ML-r2SCAN with HSE06 band edges gives the point defect K_Y in K3YAs2O6 (space group #164) (in the growth environment that most promotes this defect) (remark: further charges may be stable) a formation energy with Fermi level in mid gap of 0.49 eV.